Predictions of a model fitted to DFT for possibly hypothetical materials

When the a-N0.9Y0.1O2.4/ML WS2 interface is calculated with ML-r2SCAN with hybrid band edges (remark: a learned potential made the glass; this method failed a lab check), the conduction band offset (barrier for electrons) is 1.24 eV.